However they are worded, all statements below give machine-learned estimates of the named method's results, not calculations or measurements. Some random noise has been added.

Result for the Au(001)-on-ZnF2(110) (rutile structure) interface carrying 0.83 ML of O (remark: not checked against measurements), ML-r2SCAN level, interfacial work of separation: about 0.3 J/m2.
At the ML-r2SCAN level, the interfacial work of separation (both surfaces relaxed, impurity retained by the one that binds it more strongly) for Ni(111) bonded to ilmenite-type ZnTiO3(0001) with 13.5 atoms/nm² of B in between (remark: not checked against measurements) is about 2.0 J/m².
According to ML-r2SCAN, the interfacial work of separation for Sn(100) on V-ended cubic perovskite-type SrVO3(001) with Mg at a coverage of 1/4 ML trapped beneath the film (remark: not checked against measurements) equals about 0.5 J/m².
With the ML-r2SCAN functional, the impurity-modified work of separation for the Ag(111)/rock salt-type TiN(110) junction incorporating C at a dose of 1.2e15 cm^-2 (remark: not checked against measurements) works out to about 0.6 J/m².
Turning to the Sb(0001)/YB6(111) (calcium hexaboride structure) stack with S at a dose of 1.1e15 cm^-2 between the layers (remark: this method has passed no lab check, and failed one on pairs that react), the ML-r2SCAN+rVV10 relaxed work of separation (impurity left on the energetically preferred surface) amounts to 0.4 J/m2.
The ML-r2SCAN+rVV10 relaxed work of separation for an overlayer of Ag(001) on rock salt-type TaN(110) with 3.7 atoms/nm² of O at the buried interface (remark: this method has passed no lab check, and failed one on pairs that react) is 1.45 J/m².
Q: What is the ML-r2SCAN+rVV10 relaxed film-substrate work of separation for Nb(110) on BaO-ended cubic perovskite-type BaTiO3(001) with Cr at a coverage of 0.25 ML trapped beneath the film (remark: this method failed a lab check: a work of adhesion's change between two substrates)? A: 1.5 J/m2.
The ML-r2SCAN relaxed separation work (lower of the values for leaving the impurity on the film or on the substrate) for the interface between Sb(0001) and calcium hexaboride-type YB6(111) containing N at a dose of 6.1e14 cm^-2 (remark: not checked against measurements) is about 0.4 J/m2.
Applied to the Ru(0001)-on-SrO(110) (rock salt structure) interface carrying an amount of Cl equivalent to 0.67 ML (remark: not checked against measurements), ML-r2SCAN gives the relaxed separation work as 0.67 J/m2.
For reference, the ML-r2SCAN relaxed separation work (lower of the values for leaving the impurity on the film or on the substrate) for a film of Au(111) on C40-type NbSi2(11-21) with H at 5.2 atoms per nm² at the interface (remark: not checked against measurements) is about 1.51 J/m².
ML-r2SCAN+rVV10 work of separation (relaxed separated slabs minus the joined interface, per unit area, with the impurity on its preferred side) for the Sc(0001)/TaN-ended Ta2N(11-21) (ε-Fe2N structure) junction incorporating 10.8 atoms of Al per square nanometre (remark: this method has passed no lab check, and failed one on pairs that react): about 3.6 J/m2.
ML-r2SCAN+rVV10 | an interface holding 4.9 N atoms per square nanometre between Ir(001) and rutile-type TiO2(100) (remark: this method failed a lab check: a work of adhesion's change between two substrates) | impurity-modified work of separation | 1.1 J/m²
